Machine-learning estimates, not calculations

When Bi migration by the interstitial mechanism in In2O3 (Ia-3) (bixbyite, charge +1) is calculated with ML-predicted r2SCAN, the hopping barrier for long-range diffusion is 1.33 eV. When the +2 state of S atom at an interstitial site in SiGe, ordered as zinc blende (the real alloy is random) is calculated with ML-predicted r2SCAN, the energy barrier for diffusion (excluding formation) is 1.36 eV. We ran estimated HSE06 on Sb on Al's site next to Zn on Al's site in alpha-Al2O3 (R-3c) and found that its complex binding energy with E_F at the valence band's top is -0.36 eV. When B on Cu's site next to Ca on Cu's site in Cu2O (Pn-3m) is calculated with ML-HSE06, the complex binding energy with E_F at the conduction band's bottom is 0.14 eV. When fluorine substituting for oxygen paired with substitutional iron on the hafnium sublattice in HfO2 (Pca21) is calculated with estimated HSE06, the binding energy associated with F_O(+1) + Fe_Hf(0) → F_O–Fe_Hf(+1) is 0.21 eV. When a single Te atom replacing O in the first coordination shell of one Ge atom in place of a host Zr atom in monoclinic ZrO2 is calculated with ML-estimated HSE06 (remark: shallow levels aren't counted), the transition level above valence band (+2/0) is 1.94 eV. We ran ML-estimated HSE06 on the Ge_Al-V_Al pair in rhombohedral LaAlO3 and found that its binding energy of the neutral pair is 4.14 eV. When N at an interstitial site and the Li-on-Ga substitution side by side in wurtzite GaN is calculated with ML-HSE06, the binding energy (positive if they attract) (Li_Ga(-2) + N_i(+1) → Li_Ga–N_i(-1)) is 2.26 eV. We ran estimated HSE06 on Re on C's site next to Sc on C's site in 4H-SiC and found that its reaction energy gain for Re_C(0) + Sc_C(-1) → Re_C–Sc_C(-1) is 0.66 eV. When a silicon atom occupying a cadmium site next to interstitial potassium in zinc-blende CdTe is calculated with ML-predicted HSE06 (remark: shallow levels aren't counted), the E_C − ε(+3/+1) is 0.59 eV. We ran surrogate HSE06 on the Al-on-Zr substitution paired with Fe at a site normally held by Zr at nearest-neighbour distance in HfZrO4 (Pc) (an ordered alloy) (remark: shallow levels aren't counted) and found that its +1/0 level relative to the VBM is 0.85 eV. We ran surrogate HSE06 on the Mn_Ga substitutional defect as a nearest neighbour of the Li_Ga substitutional defect in InGaZnO4 (P2/m) (an ordered alloy) (remark: shallow levels aren't counted) and found that its transition level above valence band (0/-1) is 1.16 eV.